Surrogate-model predictions

{"formula": "orthorhombic HfO2", "sg": "Pca21, No. 29", "case": "La on the Hf site neighboring a Hf monovacancy", "xc": "ML-estimated HSE06", "binding energy (positive if they attract) (between neutral defects) [eV]": 1.28}
{"formula": "β-Ga2O3", "sg": "C2/m, No. 12", "case": "interstitial H atom neighboring an interstitial Li atom", "xc": "surrogate HSE06", "binding energy (positive if they attract) (H_i(+1) + Li_i(+1) + 2 e⁻ → H_i–Li_i(0)) [eV]": 0.03}
{"formula": "GaAs", "case": "Na on the Ga site neighboring Si on the Ga site", "xc": "ML-estimated HSE06", "binding energy (positive if they attract) (between neutral defects) [eV]": 1.74}
{"formula": "Si", "case": "interstitial Mn atom neighboring an interstitial N atom", "xc": "ML-predicted HSE06", "binding energy (positive if they attract) (Fermi level at the valence band's top) [eV]": 1.21}